Estimates for ideal, clean interfaces

- titanium carbide (100)/molybdenum phosphide (10-11) junction: ML-r²SCAN+rVV10 work of separation 3.1 J/m²
- YPt$_{3}$(110)/Sr$_{2}$SnS$_{4}$(010) junction: ML-r²SCAN+rVV10 (remark: this method failed a lab check: work of separation) work of separation 1.7 J/m²
- molybdenum digermanide (100)/trinickel silicide (100) junction: ML-r²SCAN+rVV10 work of separation 4.1 J/m²
- molybdenum phosphide (0001)/chromium aluminum carbide (10-10) junction: ML-r²SCAN+rVV10 work of separation 3.2 J/m²
- Pmmn RuB2(110) on I4/mcm Pt3Ge(112): ML-r²SCAN+rVV10 work of separation 3.7 J/m²
- erbium(10-10)/zirconium dihydride (112) junction: ML-r²SCAN+rVV10 work of separation 2.3 J/m²
- Fm-3m Ag(111) on Fm-3m YSe(100): ML-r²SCAN+rVV10 work of separation 1.2 J/m²
- terbium monotelluride (100)/TiW(110) [bcc (110)] junction: ML-r²SCAN+rVV10 work of separation 2 J/m²
- YPt$_{3}$(111)/rhenium(0001) junction: ML-r²SCAN+rVV10 work of separation 3.9 J/m²
- PdCu$_{3}$(100)/zirconium monosilicide (010) junction: ML-r²SCAN+rVV10 work of separation 4.2 J/m²
- tantalum nitride (10-10) [P-6m2]/ZrIr$_{3}$(111) junction: ML-r²SCAN+rVV10 work of separation 2.7 J/m²
- Pmmn CuTe(001) on I4/mcm RbN3(001): ML-r²SCAN+rVV10 (remark: this method failed a lab check: work of separation) work of separation 0.2 J/m²
- TmNiSb(110)/RbO(011) junction: ML-r²SCAN+rVV10 work of separation 0.7 J/m²
- Fm-3m Au(100) on P-43n Ag3PO4(110): ML-r²SCAN+rVV10 (remark: this method failed a lab check: work of separation) work of separation 1.5 J/m²
- I-42m Cu2CdSiTe4(110) on I-42m Cu2CdGeTe4(110): ML-r²SCAN+rVV10 work of separation 1.2 J/m²
- Pm-3m RbCaF3(110) on R-3m CuInO2(01-12): ML-r²SCAN+rVV10 work of separation 1 J/m²